Ag1 Cu1 Pt6 Sc2 Y2 in Fmmm was studied in ML-r²SCAN, where its formation energy per atom equals -1.03 eV/atom.

Within ML-HSE06 + spin-orbit coupling, the CdTe0.3125S0.6875/AlSb0.8125As0.1875 interface, strained to Ge (110) (remark: this method failed a lab check) is found to have a conduction band offset of AlAs0.1875Sb0.8125 with respect to CdS0.6875Te0.3125 of 0.53 eV.